Calculated results with some random noise added

| Compound | Symmetry | System | Functional | Remark | Result |
|---|---|---|---|---|---|
| 4H-SiC | - | Ga on Si's site next to O on C's site | approximate HSE06 | - | binding energy associated with Ga_Si(-1) + O_C(+1) → Ga_Si–O_C(0) 1.04 eV |
| diamond cubic Si | - | Se on Si's site next to interstitial H | approximate HSE06 | - | charge-conserving binding energy for Se_Si(0) + H_i(+1) → Se_Si–H_i(+1) 1.59 eV |
| wurtzite GaN | P63mc | H_i interstitial beside carbon on the gallium site | approximate HSE06 | - | pair binding energy (C_Ga(+1) + H_i(+1) → C_Ga–H_i(+2)) 2 eV |
| HfO2 | Pca21 | Ta_Hf-Y_Hf pair | approximate HSE06 | some electrons of Ta_Hf–Y_Hf(-6) may be the host's own; Ta_Hf–Y_Hf(-6) may not be converged; some electrons of Ta_Hf(-5) may be the host's own; Ta_Hf(-5) may not be converged | binding energy at E_F = the conduction band's bottom -0.31 eV |
| zinc-blende GaAs | - | first-neighbour pair formed by N occupying one As site and the As monovacancy | approximate HSE06 | N_As–v_As can rearrange into a lower defect; v_As can rearrange into a lower defect | equilibrium binding energy at the valence band's top 0.48 eV |
| α-Al2O3 | - | one Hf atom in place of a host Al atom with the Al monovacancy as its nearest neighbour | approximate HSE06 | v_Al can rearrange into a lower defect | binding energy (positive if they attract) (Hf_Al(+1) + v_Al(0) → Hf_Al–v_Al(+1)) 0.87 eV |
| Hf0.5Zr0.5O2 in hafnia's polar orthorhombic form, with Hf and Zr in alternate (001) planes | - | substitutional Ga on the Hf site and the O monovacancy on neighbouring sites | approximate HSE06 | - | binding energy (attraction positive) for Ga_Hf(-1) + v_O(-1) → Ga_Hf–v_O(-2) 0.76 eV |
| β-Ga2O3 | C2/m | 1NN complex of an interstitial Li atom with Be occupying one Ga site | approximate HSE06 | - | binding energy (positive if they attract) (Fermi level at the host's own trapped hole's level) -0.27 eV |